ML-r²SCAN predicts that hexagonal Ba6Nd2Al5Ge10 (P6mm) has a volume-normalized absorption cross section of a small nanosphere in water (400–700 nm) of 12.5 μm²/μm³.
ML-r²SCAN gives TaNb2AlB8 (P6/mmm) a volume-normalized absorption cross section of a small nanosphere in water (400–700 nm) of 15.5 μm²/μm³.
ML-r²SCAN gives monoclinic Fe6S5 (C2/m) a volume-normalized absorption cross section of a small nanosphere in water (400–700 nm) of 20.4 μm²/μm³.
ML-r²SCAN gives triclinic Y3Zr3Cu10 (P1) a volume-normalized absorption cross section of a small nanosphere in water (400–700 nm) of 20.3 μm²/μm³.